Estimates from a network trained on simulations for possibly hypothetical materials

a-Ag30S70 (at.%) | ML-r²SCAN+rVV10 (remark: a learned potential made the glass) | dens.: 4.33 g/cm³
a-(Y2O3)0.82(B2O3)0.18 | ML-r²SCAN+rVV10 (remark: a learned potential made the glass) | dens.: 4.83 g/cm³
amorphous Ge40P14Te46 | ML-r²SCAN+rVV10 (remark: a learned potential made the glass) | dens.: 5.20 g/cm³
a-(Ga2O3)0.261(SnO2)0.507(In2O3)0.231 | ML-r²SCAN+rVV10 (remark: a learned potential made the glass) | dens.: 6.31 g/cm³
amorphous 60.4SiO2·20.1B2O3·13.8ZnO·5.7P2O5 | ML-r²SCAN+rVV10 (remark: a learned potential made the glass) | dens.: 2.36 g/cm³
a-In47Ga27Te26 | ML-r²SCAN+rVV10 (remark: a learned potential made the glass) | dens.: 6.06 g/cm³
amorphous 54SnO2·31GeO2·14.9In2O3 | ML-r²SCAN+rVV10 (remark: a learned potential made the glass) | dens.: 6.12 g/cm³
Fe63Nb17Sc11Cr9 metallic glass | ML-r2SCAN meta-GGA (remark: a learned potential made the glass) | dens.: 7.05 g/cm³
a-In10Sb58Se32 | ML-r²SCAN+rVV10 (remark: a learned potential made the glass) | dens.: 5.86 g/cm³
amorphous In41Zn36As23 oxide | ML-r²SCAN+rVV10 (remark: a learned potential made the glass) | dens.: 5.90 g/cm³
a-Zn8Te23Se69 | ML-r²SCAN+rVV10 (remark: a learned potential made the glass) | dens.: 4.75 g/cm³
a-Ge17Sb49Te5Se29 | ML-r²SCAN+rVV10 (remark: a learned potential made the glass) | dens.: 5.56 g/cm³